Surrogate-model predictions

With surrogate HSE06, we obtain for an In–Ti defect pair (In_Hf–Ti_Hf) in ferroelectric orthorhombic HfO2 an E_b for neutral pair from neutral constituents (isolated defects minus complex) of 0.21 eV.